crystal & functional & remark & Young's modulus (Y) [GPa] \\
\hline
amorphous Sc-doped Al$_2$O$_3$ (24 cation % Sc) & ML-r2SCAN+rVV10 & a learned potential made the glass & 148 \\